# A fitted model's guesses

Crystal & Space group & Functional & Elastic constant C13 [GPa] \\
\hline
C2H2NaClN2S2 & No. 19 & ML-r2SCAN+rVV10 & 11 \\
Sn7H8CuIN2O2 & P-1 & ML-r2SCAN+rVV10 & 12 \\
In3AuPt2Y3 & No. 194 & ML-r2SCAN meta-GGA & 78 \\
SrSc3N & No. 8 & ML-r2SCAN meta-GGA & 25 \\